Estimates, from a fitted model

Columns: ML-estimated thermal conductivity [W/(m K)]; ML-estimated bulk modulus [GPa]; ML-estimated linear thermal expansion coefficient [10⁻⁶/K]; ML-estimated Debye temperature [K]; ML-estimated melting point [K]
P3Os 24 190 5.3 497 1858
Rb2ZnSiSe4 0.74 20 28.8 169 1044
NaTl2I3 0.28 16 35.0 109 636
RbLiSe 1.6 24 30.4 225 1109
Sr2InFeO6 2.8 140 10.3 429 1741
Pb0.86Sn0.14S (Pnma, no. 62) 0.66 42 19.6 195 1106
RbCs5Se3 0.57 14 34.6 115 906
KFeBi 2.3 26 26.7 164 967